Surrogate-model predictions for materials that may not exist

crystal; method; remark; density [g cm⁻³]
86TiO2·14SnO2 glass; ML-r2SCAN+rVV10; a learned potential made the glass; 4.3
amorphous As18Se82; ML-r2SCAN+rVV10; a learned potential made the glass; 4.3
Ge32Te20Se40S8 glass; ML-r2SCAN+rVV10; a learned potential made the glass; 4.4
amorphous Hf91P9 oxide; ML-r2SCAN+rVV10; a learned potential made the glass; 8.8